Formula	Space group	Method	Estimated smallest same-k valence-to-conduction gap with SOC [eV]
Cs2 Ni1 Po2	Immm, no. 71	ML-r2SCAN+rVV10	1.0